Predictions of a model fitted to DFT for possibly hypothetical materials

When melt-quenched amorphous Ga22Ge20Se58 is calculated with ML-DFT (r2SCAN) (remark: a learned potential made the glass), the static k value is 13.5.

We ran ML-DFT (r2SCAN) on Pr and Ge on each other's sites in Pr2Ge2O7 (Fd-3m) (charge: 0) and found that its formation energy of a close antisite pair is 4.43 eV.

We ran ML-DFT (r2SCAN) on the (001) surface of Pd6GaGe (P4/mmm) and found that its surface energy per unit area is 1.43 J m-2.

We ran ML-DFT (r2SCAN) on Ba3Li18I8Br16 (R32) and found that its shear modulus of elasticity is 9.5 GPa.

We ran ML-DFT (r2SCAN) on Li6NI2Br (I4/m, No. 87) and found that its estimated band-gap energy is 3.11 eV.

We ran ML-DFT (r2SCAN) on melt-quenched amorphous Ge13Sb22Se47Si18 (remark: a learned potential made the glass) and found that its static k value is 13.6.

When H_i in Ag2CdSnTe4 (I-42m, No. 121) is calculated with an ML model of the study of a defect (r2SCAN, against HSE06's band edges) (remark: further charges may be stable), the defect formation energy (DFE) with E_F at the center of the band gap, under defect-favoring growth conditions is 1.45 eV.

When Y2AlSi2 (P4/mbm) is calculated with ML-DFT (r2SCAN), the Drude plasma frequency is 3.40 eV.

When W_Ta in BiTa7O19 (P-6c2, No. 188) is calculated with ML-r2SCAN with HSE06 band edges (remark: further charges may be stable), the (-/0) acceptor level above the valence band is 3.76 eV.

We ran ML-hybrid DFT (HSE06) on LiAlOS (Cc, No. 9) and found that its estimated band-gap energy is 5.10 eV.

We ran ML-DFT (r2SCAN) on a neutral O vacancy in Sr2Ca2Cd2Sb2O11 (Fd-3m) (O-rich) and found that its E_form is 4.01 eV.

When the AgMg (110)–N-terminated Ti3AlN (111) interface is calculated with ML-r2SCAN+rVV10 (remark: this method failed a lab check), the W_sep is 2.18 J m-2.

We ran ML-r2SCAN on a learned potential's paths on Mg hopping between interstitial positions in corundum-type Mg4Nb2O9 (ion charge: 2, path: the easiest) and found that its migration energy is 2.09 eV.

We ran ML-r2SCAN+rVV10 on a film of cubic AlAs (110) on monoclinic Ni3Sn4 (20-1) (remark: this method failed a lab check) and found that its W_sep is 1.27 J m-2.

We ran ML-r2SCAN+rVV10 with HSE06 band edges on a rhombohedral NaInSe2 (10-14)/cubic LaN (100) junction and found that its valence band lineup (NaInSe2 measured from LaN) is -0.95 eV.

When Sr3Ca2(PO4)3F (P-1, No. 2) is calculated with ML-DFT (r2SCAN), the shear modulus of elasticity is 40.6 GPa.

We ran ML-DFT (r2SCAN) on melt-quenched amorphous Al0.66Ba0.3Si0.04O1.37 (remark: a learned potential made the glass) and found that its static k value is 10.1.

We ran ML-DFT (r2SCAN) on Th5YGe4 (P1, No. 1) and found that its formation enthalpy is -0.75 eV atom⁻¹.

We ran ML-DFT (r2SCAN) on FeCu14Pd2Pt35W14 (R3) and found that its Drude plasma frequency is 2.37 eV.

When CaNi2In2 (C2/m, No. 12) is calculated with ML-DFT (r2SCAN), the bulk modulus B_0 is 72 GPa.

When the (001) facet of CaMo2S3 (P-1, No. 2) is calculated with ML-DFT (r2SCAN), the ionization potential (IP) is 3.47 eV.

When K2PtS2 (Immm, No. 71) (at 300 K) is calculated with ML-r2SCAN+rVV10, the isotopically pure lattice thermal conductivity is 4.8 W m⁻¹ K⁻¹.

When the NaTaO3/KTa0.75Nb0.25O3 heterojunction, pseudomorphic on SrZr0.75Sn0.25O3(001) is calculated with an ML model of a dielectric-dependent hybrid + spin-orbit coupling (remark: this method failed a lab check), the conduction band lineup (KTa0.75Nb0.25O3 measured from NaTaO3) is -0.49 eV.

When Y_Sr in Sr2FeTaO6 (Fm-3m, No. 225) is calculated with ML-hybrid DFT (HSE06) (remark: further charges may be stable), the (0/+) donor level above the valence band is 3.62 eV.